| Crystal | Space group | System | Functional | Migration energy barrier [eV] |
|---|---|---|---|---|
| PtK2I4 | P4/mmm | K_i migration, ion charge: 1, path: the easiest | ML-r²SCAN+rVV10 on a learned potential's paths | 0.42 |
| CsPO3 | Cc | Cs diffusion via vacancies, ion charge: 2, path: the easiest | ML-HSE06 on a learned potential's paths | 0.46 |
| NbNd3O7 | Pnma | O diffusion via vacancies, ion charge: -2, path: the easiest | ML-r²SCAN on a learned potential's paths | 0.58 |
| ZrNb2WMoO13 | Pm | W migration by the interstitial mechanism, charge: 3, path: the easiest | ML-HSE06 on a learned potential's paths | 1.75 |